| formula | case | functional | heat of solution from its element [eV] |
|---|---|---|---|
| face-centered cubic Ru | dilute Fe dopant | ML-r²SCAN | 0.23 |